Estimates, from a fitted model

Columns: ML-estimated band gap E_g [electron volts]; ML-estimated static permittivity; ML-estimated highest zone-center phonon frequency [cm⁻¹]; ML-estimated Debye characteristic temperature [K]
TlSI0.06Br0.94O3, 4.38, 14, 1115, 163
Fe0.25Mn0.75Cl2, 4.03, 5.9, 312, 225
InAs0.33Sb0.67, 0.11, 16, 207, 218
Ge0.05Mn0.95In2PbS5, 1.57, 27, 342, 220
Ba2FeBiO0.25S4.75 (Pnma), 1.05, 19, 424, 218
Ni0.6Cu0.4Al2O4, 2.79, 9, 812, 690
Al4PbS7, 3.23, 16, 536, 287
As1.8P0.2O3, 4.15, 9, 965, 258
Zn0.28Hg0.72Se, 0.44, 18, 211, 169
Nb0.1As0.9S2, 1.81, 13, 460, 203
Li0.8Zn0.44Ge1.56Ga0.2N3, 3.48, 9, 845, 614
Zn0.27Mg2.73P2, 1.94, 13, 366, 446
OsGeS0.4Se0.6, 0.99, 24, 392, 342
Na2CaZr6O14, 5.22, 23, 772, 543
Cs2SeH6O10, 4.72, 5.3, 2438, 190
Lu2Se6O21 (P-1), 4.57, 7.7, 1029, 281
Cu3InLiTe4, 1.24, 11, 329, 201
RbYCdSe3, 2.53, 11, 217, 184
Lu2In6SnS13, 1.69, 26, 345, 250
Ca1.88Sr0.12B5H2AgO10, 4.71, 9, 2279, 487
Cu0.97Hg0.03I (F-43m), 2.85, 6.8, 147, 161
Ga1.86K0.14O2.95, 4.83, 11, 807, 533
Pb0.99Mg0.01Cl2, 4.39, 35, 225, 147
BaZn4S5, 3.30, 11, 364, 305